{"formula": "Li2Co5Au3O10", "sg": "P6/mmm", "xc": "ML-DFT (r2SCAN)", "mh* (ab plane) [m_e]": 1.57}
{"formula": "La2IrCuGa4", "sg": "I-4", "xc": "ML-DFT (r2SCAN)", "−ε1/ε2 at 633 nm": 0.12}
{"formula": "Nd3Sc2Ga3O12", "sg": "Ia-3d, #230", "xc": "ML-DFT (r2SCAN)", "Young modulus [GPa]": 199}
{"formula": "Cd2TiO4", "sg": "R-3, #148", "xc": "ML-DFT (r2SCAN)", "F_vib(1000 K) [meV per atom]": -277}